Surrogate-model predictions (not simulated directly)

ML-r2SCAN+rVV10 run on 1L Bi2Te3/ZrC (100) finished: rigid work of separation = 0.5 J m⁻²
ML-r2SCAN+rVV10 run on Cu2AuTaTe4 in #164 finished: formation energy = -0.1 eV per atom
ML-r2SCAN+U run on CaMnTeO6 in #149, at 300 K finished: lattice thermal conductivity without isotope scattering = 13 W m⁻¹ K⁻¹
ML-r2SCAN+rVV10 run on Cu3GaTe4 in Pmn21 finished: predicted energy band gap = 0.0 eV